1. hafnium titanium oxynitride glass (Ti/(Hf+Ti) = 0.22, N/(N+O) = 0.08): ML-r²SCAN+rVV10 (remark: a learned potential made the glass) elastic modulus (E) 150 GPa
2. NbSi2/CdTe(110) stack: ML-r²SCAN with HSE06 band edges (remark: this method failed a lab check) n-type Schottky barrier height 0.21 eV
3. La2Cu3Si4Rh3 [P-3m1]: ML-r²SCAN formation energy from the elements -0.73 eV atom⁻¹
4. V2H on ZnO(10-10): ML-r²SCAN with HSE06 band edges (remark: this method failed a lab check) n-type Schottky barrier height -0.06 eV
5. Rb2Ge2Se5 [I-42m]: ML-r²SCAN+rVV10 m_h 2.09 m_e
6. Co(0001) on top of ζ-Fe2N-type W2C(101): ML-r²SCAN+rVV10 (remark: this method failed a lab check) ideal work of separation (W_sep) 4.16 J/m^2
7. Bi2YTl3S6 [C2/m]: ML-r²SCAN and r²SCAN+rVV10 static k value 54.5
8. In0.1875Al0.125Ga0.6875As0.625P0.375/In0.3125Ga0.6875P on GaP(001): ML-HSE06+SOC (remark: this method failed a lab check) conduction-band offset (In0.3125Ga0.6875P minus In0.1875Al0.125Ga0.6875As0.625P0.375) 0.03 eV
9. junction between Si1−xGex (x = 0.75) and Si1−xGex (x = 0.78125) on Si0.75Ge0.25(001): ML-HSE06+SOC (remark: this method failed a lab check) conduction-band offset (Si0.21875Ge0.78125 minus Si0.25Ge0.75) 0.01 eV
10. FeK3F6 [R-3], (11-20) facet: ML-r²SCAN E_vac − E_VBM 5.43 eV
11. In8Ta2Ba5 [P4/mmm], (2 0 1) facet: ML-r²SCAN surface energy γ 0.61 J/m^2
12. Bi2NiO4 [Fd-3m]: ML-DD-RSH-CAM with spin-orbit coupling estimated VBM–CBM gap 3.00 eV